RuNb₂ / ML-estimated hardness / 7.0 GPa

RhPdNiCuAu is associated with an ML-estimated Vickers hardness H_V of 4.55 GPa.

GaNiO possesses an ML-estimated hardness H of 7.5 gigapascals.